Rough figures, taken from calculations and perturbed at random

approximate HSE06 gives one Cl atom in place of a host Se atom and Ta substituting for W on neighbouring sites in 2H-WSe2 a neutral binding energy of 2.1 eV.

approximate HSE06 gives a nearest-neighbor pair of the magnesium vacancy and boron substituting for magnesium in rock-salt MgO a binding energy in the neutral charge state of 6.24 eV.

approximate HSE06 predicts that Sc at a site normally held by Si and substitutional B on the C site side by side in 4H-SiC (P63mc) (remark: B_C–Sc_Si can rearrange into a lower defect) has a binding energy (positive if they attract) (B_C(0) + Sc_Si(-1) → B_C–Sc_Si(-1)) of 0.43 eV.

approximate HSE06 gives substitutional Sb on the Sn sublattice next to the Sn vacancy in rutile SnO2 (remark: Sb_Sn–v_Sn can rearrange into a lower defect; v_Sn can rearrange into a lower defect) an energy gain upon Sb_Sn(+1) + v_Sn(-3) → Sb_Sn–v_Sn(-2) of 1.69 eV.

approximate HSE06 predicts that the C_O-La_Hf pair in polar orthorhombic HfO2 has a binding energy (positive if they attract) (between neutral defects) of 3.28 eV.

approximate HSE06 predicts that Co_int(+3) in TiO2 (I41/amd) (anatase, unpaired electrons: 2) has a migration energy (in all three dimensions) of 1.69 eV.

approximate HSE06 predicts that one Li atom in place of a host Ga atom directly beside the C_O substitutional defect in β-Ga2O3 (remark: C_O–Li_Ga(-2) has rearranged away from the named sites) has a binding energy (positive if they attract) (C_O(0) + Li_Ga(-2) → C_O–Li_Ga(-2)) of -0.65 eV.

approximate r2SCAN gives S on interstitial sites carrying total charge 0 in BAs (zinc-blende) a migration energy (in all three dimensions) of 0.3 eV.

approximate HSE06 gives O on N's site next to P on Si's site in β-Si3N4 (remark: the host may rearrange around O_N(0)) a binding energy in the neutral charge state of 3.58 eV.

approximate HSE06 predicts that substitutional B on the Ga site and the Se_As substitutional defect side by side in zinc-blende GaAs has a stabilization energy of the pair in B_Ga(0) + Se_As(+1) → B_Ga–Se_As(+1) of -0.39 eV.

approximate HSE06 gives La on Al's site next to a vacancy of O in alpha-Al2O3 (R-3c) a (-1/-2) level measured from the valence band maximum of 7.81 eV.

approximate r2SCAN predicts that vacancy-assisted Pt on Ta sites (with V_Ta) in TaN (WC-type) has an energy barrier for diffusion (excluding formation) (within the (0 0 1) plane) of 3.87 eV.